Rough figures, taken from calculations and perturbed at random.

The approximate r2SCAN+rVV10 with HSE06 band edges functional places the conduction-band offset (AlPO₄ minus GeO₂) for a trigonal AlPO₄(101̄0)/trigonal GeO₂(101̄0) stack at about 1.10 eV.
With approximate r2SCAN+rVV10 with HSE06 band edges, the conduction-band offset (SiSe₂ minus Te) for Ibam SiSe2(010) on P3121 Te(10-10) is about 0.4 eV.
The table lists the approximate r2SCAN+rVV10 with HSE06 band edges conduction-band offset (GdScO₃ minus Bi₂S₃) for an orthorhombic GdScO₃(100)/orthorhombic Bi₂S₃(100) stack (remark: 4f levels left out) as about 2.92 eV.
The conduction-band offset (SiC minus CaSnO₃) that approximate r2SCAN+rVV10 with HSE06 band edges assigns to F-43m SiC(111)B on R-3 CaSnO3(01-12) is -0.82 eV.
[approximate r2SCAN+rVV10 with HSE06 band edges] The conduction-band offset (InP minus BAs) for a cubic InP(110)/cubic BAs(110) stack is about -1.1 eV.
The conduction-band offset (Ba₃W₂O₉ minus Ta₃N₅) for a rhombohedral Ba₃W₂O₉(011̄2)/anosovite-type Ta₃N₅(001) stack, according to approximate r2SCAN+rVV10 with HSE06 band edges, is 0.5 eV.
